- monoclinic Li2MgSiTe4 in Pc, no. 7, bromine replacing tellurium (Br_Te), in the growth that favours it most: ML-r²SCAN+rVV10 with HSE06 band edges (remark: further charges may be stable) formation energy for EF in the middle of the band gap 1.34 eV
- SrBe14Si8N14O10 in P321: ML-r²SCAN predicted Eg 4.53 eV